Throughout this document, values are a machine-learned model's estimates of what the named functional would produce, not calculations or measurements. Some random noise has been added.

The surrogate r2SCAN+rVV10 prediction for the work of adhesion (energy per area to part the interface into relaxed surfaces, leaving the impurity where the energy is lower) of the interface between Sn(100) and V-terminated SrVO3(001) (cubic perovskite type) containing a sheet density of 1.4e15 phosphorus atoms per cm² (remark: this method has passed no lab check, and failed one on pairs that react) is 1.1 J m⁻².
The surrogate hybrid DFT (HSE06) association energy (neutral defects, energy released on pairing) for a Be–Pd defect pair (Be_{Si}–Pd_{Si}) in zincblende Si0.5Ge0.5 (#216, ordered alloy structure) is about 0.4 eV.
[surrogate hybrid DFT (HSE06)] The interstitial trapping energy for a single titanium interstitial bound to a complex of one vacancy and two In on adjoining lattice sites in Ge (remark: all defects neutral) is about 1.7 eV.
Here the E_b (positive if bound) for neutral defects for Cl on O's site next to interstitial Pt in ZrSiO4 (I41/amd) is given by surrogate hybrid DFT (HSE06) as about 1.0 eV.
We consider Ag(001)/ZnO(10-10) (wurtzite type) with magnesium at a coverage of 0.58 ML between film and substrate (remark: not checked against measurements), for which the surrogate DFT (r2SCAN) film-substrate work of separation (including relaxation, with the impurity remaining on the surface where it is more stable) is 1.8 J m⁻².
Evaluating the segregation energy per dopant atom for the TiIr (relaxed from COD 1523519)/Ge(100) heterointerface hosting the nitrogen-on-Ge substitution (remark: an idealized interface) with surrogate DFT (r2SCAN) gives -1.2 eV.
